Predictions of a model fitted to DFT for materials that may not exist

| Crystal | Symmetry | System | Theory | κph ∥ c [W/m·K] |
|---|---|---|---|---|
| ThSnO4 | P2/c | at 300 K | ML-r2SCAN | 10.6 |
| Cs3InMoSe3O3 | R3 | at 300 K | ML-r2SCAN+rVV10 | 0.51 |
| langasite-type La3Ga5HfO14 | - | at 300 K | ML-r2SCAN | 1.78 |
| Ca3Sc7BiS15 | P-42m | at 300 K | ML-r2SCAN+rVV10 | 1.64 |
| Bi2YGdO6 | P21/c | at 300 K | ML-r2SCAN | 1.77 |
| RhAsS4 | P-1 | at 300 K | ML-r2SCAN+rVV10 | 1.92 |
| Na3Ca2WO6 | C2/m | at 300 K | ML-r2SCAN+U | 4.8 |
| LaEu14C7Br2Cl14O14 | P1 | at 300 K | ML-r2SCAN | 0.74 |
| CdBiSe2F | P4/nmm | at 300 K | ML-r2SCAN+rVV10 | 0.63 |
| YFeO3 | P2/c | at 300 K | ML-r2SCAN+U | 6.1 |
| Ca2HfTiGe2S10 | P-1 | at 300 K | ML-r2SCAN | 1.08 |
| CsTlP2S6 | Pmmn | at 300 K | ML-r2SCAN | 0.41 |
| BaPd(SO4)2 | Cm | at 300 K | ML-r2SCAN | 0.97 |
| vanadium(III) fluoride | P-1 | at 300 K | ML-r2SCAN+U+rVV10 | 10.2 |
| YTaO4 | P2/c | at 300 K | ML-r2SCAN | 8.4 |
| BaMg3Mn6O16 | P6_3mc | at 300 K | ML-r2SCAN+U | 6.9 |
| P3Te2O12 | Cmce | at 300 K | ML-r2SCAN | 1.64 |
| MgMnHfTe4 | Imma | at 300 K | ML-r2SCAN | 1.60 |
| Tl14O15 | P-1 | at 300 K | ML-r2SCAN+U | 0.88 |
| CuIrAs2S6 | R3 | at 300 K | ML-r2SCAN+rVV10 | 1.20 |
| CaSnN2 | Pna2_1 | at 300 K | ML-r2SCAN | 16.5 |
| ordered Mg0.25Zn0.75O | Cmcm | at 300 K | ML-r2SCAN | 26.5 |
| Al14CuBO24 | R-3 | at 300 K | ML-r2SCAN | 14.2 |
| CeHfO4 | I4_1/amd | at 300 K | ML-r2SCAN+U | 6.5 |